Machine-learning estimates for possibly hypothetical materials (not first-principles results)

ML-DFT (r2SCAN) run on Be4ZnGaC2 [P-6m2, No. 187] finished: Pugh ratio (K/G) = 1.4
ML-r2SCAN + SOC run on K10Na5Ag3Pb9I36 [I222, No. 23] finished: conduction-electron spin splitting = 13 meV